Rough figures, taken from calculations and perturbed at random

We ran approximate HSE06 on a nearest-neighbor pair of Mg substituting for Al and C replacing a N atom in wurtzite AlN (remark: C_N–Mg_Al(+5) can rearrange into a lower defect; C_N–Mg_Al(+5) may not be converged; C_N(+5) may not be converged) and found that its binding energy associated with C_N(+5) + Mg_Al(0) → C_N–Mg_Al(+5) is 2.82 eV.
When the interstitial Ni atom with charge +2 in HfO2 (monoclinic) is calculated with approximate r2SCAN (remark: At the highest saddle the closed shell isn't the lowest electronic state; If the spin changes on the way, to 2 unpaired electrons, the barrier in r2SCAN could be as low as 3.27 eV; If the spin changes on the way, to 2 unpaired electrons, the barrier in HSE06 could be as low as 3.10 eV), the rate-limiting migration barrier (within the (1 0 0) plane) is 4.1 eV.
When the Li_Zn-Mg_Zn pair in wurtzite ZnO [P63mc] is calculated with approximate HSE06 (remark: a level of Li_Zn(0) may be missing; Li_Zn probably holds its hole too weakly here), the binding energy (positive if they attract) (between neutral defects) is 0.1 eV.
We ran approximate HSE06 on zinc replacing a gallium atom beside nitrogen substituting for oxygen in β-Ga2O3 and found that its transition level above valence band (0/-1) is 2.7 eV.
When one Sc atom in place of a host Si atom and a single Ti atom replacing Si on neighbouring sites in 4H-SiC is calculated with approximate HSE06, the ε(0/-1) − E_V is 0.87 eV.
When a complex of the La vacancy and the H_i defect at nearest-neighbour separation in rhombohedral LaAlO3 is calculated with approximate HSE06 (remark: the host may rearrange around v_La–H_i(0)), the charge-conserving binding energy for v_La(-1) + H_i(+1) → v_La–H_i(0) is 1.77 eV.
We ran approximate HSE06 on vacancy-mediated tin diffusion in MgO [Fm-3m] (rock-salt, on Mg's site, paired with a vacancy of Mg, charge 0) and found that its migration energy (in all three dimensions) is 3.03 eV.
We ran approximate HSE06 on a nearest-neighbor pair of Y replacing a Sn atom and Ga on the Sn site in alpha-SnO and found that its complex binding energy with E_F at the conduction band's bottom is 0.61 eV.
We ran approximate HSE06 on one Si atom in place of a host Ge atom as a nearest neighbour of the O vacancy in rutile GeO2 and found that its complex binding energy, Si_Ge(0) + v_O(+2) → Si_Ge–v_O(+2) is 0.23 eV.
We ran approximate HSE06 on the 1NN complex of a vacancy left by a missing Ti atom with one F atom in place of a host O atom in rutile TiO2 [P42/mnm] (remark: sensitive to the host's soft mode; the host may rearrange around F_O–v_Ti(0); F_O–v_Ti can rearrange into a lower defect; the host may rearrange around v_Ti(0)) and found that its binding energy (positive if they attract) (between neutral defects) is 2.39 eV.
We ran approximate HSE06 on F at a site normally held by N in the first coordination shell of Cd substituting for Ga in wurtzite GaN [P63mc] and found that its location of ε(+1/-1) above the valence band edge is 2.41 eV.
We ran approximate r2SCAN on Ar interstitial [0] in Al2O3 [C2/m] (θ-phase) and found that its migration barrier (along [0 1 0]) is 0.38 eV.
When interstitial O diffusion in Ta [Im-3m] (bcc) is calculated with approximate r2SCAN, the rate-limiting migration barrier (in all three dimensions) is 1.02 eV.
We ran approximate HSE06 on the +2 state of the Pt interstitial in LiTaO3 (rhombohedral) and found that its long-range migration barrier (in all three dimensions) is 2.37 eV.
When N on S's site in 2H-WS2 is calculated with approximate HSE06, the 0/-1 level relative to the VBM is 0.13 eV.
We ran approximate HSE06 on the F_O substitutional defect and the N_O substitutional defect side by side in cubic Sc2O3 and found that its binding energy associated with F_O(+1) + N_O(+2) → F_O–N_O(+3) is -0.28 eV.